Rough figures, taken from calculations and perturbed at random

Calculations on the Sc_Hf-Si_Hf pair in HfZrO4 [Pc] (an ordered alloy) with approximate HSE06 (remark: some electrons of Sc_Hf–Si_Hf(-3) may be the host's own; some electrons of Si_Hf(-2) may be the host's own) yield a complex binding energy, Sc_Hf(-1) + Si_Hf(-2) → Sc_Hf–Si_Hf(-3) of 0.6 eV.

Calculations on S on Si's site next to interstitial Si in silicon with approximate HSE06 (remark: S_Si–Si_i(0) has rearranged away from the named sites) yield a binding energy for all-neutral constituents of 4.41 eV.